Estimates for ideal, clean interfaces

Ir2Si(001) deposited on MgTiO3(01-12) by ML-predicted r2SCAN+rVV10 (remark: this method failed a lab check: work of separation) → work of interfacial separation 1.3 J/m^2
YPt2(111) deposited on Rh(111) by ML-predicted r2SCAN+rVV10 → work of interfacial separation 4.2 J/m^2
Hf(0001)/WB(112) by ML-predicted r2SCAN+rVV10 (remark: this method has passed no lab check, and failed one on pairs that react) → work of separation (WoS) 4.8 J/m^2
Cr3C(010) deposited on CoSi(111) by ML-predicted r2SCAN+rVV10 → work of interfacial separation 5.2 J/m^2
Au(001)/B-terminated Mo2B(001) by ML-predicted r2SCAN+rVV10 (remark: this method has passed no lab check, and failed one on pairs that react) → work of separation (WoS) 2.9 J/m^2
MoSi2(001) deposited on Pb(110) by ML-predicted r2SCAN+rVV10 → work of interfacial separation 1.5 J/m^2
In(101) deposited on RhSi(111) by ML-predicted r2SCAN+rVV10 → work of interfacial separation 2.5 J/m^2
Ti(10-10) deposited on ScB2(10-11) by ML-predicted r2SCAN+rVV10 → work of interfacial separation 3.9 J/m^2
Rh(111)/RhSi(110) by ML-predicted r2SCAN+rVV10 (remark: this method has passed no lab check, and failed one on pairs that react) → work of separation (WoS) 4 J/m^2
BaPdS2(010) deposited on SrGa2Te4(010) by ML-predicted r2SCAN+rVV10 → work of interfacial separation 0.7 J/m^2
Pd3S(111) deposited on RuAl(110) by ML-predicted r2SCAN+rVV10 → work of interfacial separation 3.5 J/m^2
P63/mmc Tc(0001) on P6/mmm ThNi2(10-11) by ML-predicted r2SCAN+rVV10 → work of interfacial separation 3.7 J/m^2
P43212 SiO2(100) on P-3m1 Ge2Sb2Te5(0001) by ML-predicted r2SCAN+rVV10 → work of interfacial separation 0.7 J/m^2
CuSe2(010) deposited on AgScO2(0001) by ML-predicted r2SCAN+rVV10 (remark: this method failed a lab check: work of separation) → work of interfacial separation 1 J/m^2
K2PtCl4(001) deposited on RbCaF3(100) by ML-predicted r2SCAN+rVV10 → work of interfacial separation 0.5 J/m^2
Ti3InN(110) deposited on ZnGa2O4(110) by ML-predicted r2SCAN+rVV10 (remark: this method failed a lab check: work of separation) → work of interfacial separation 3.7 J/m^2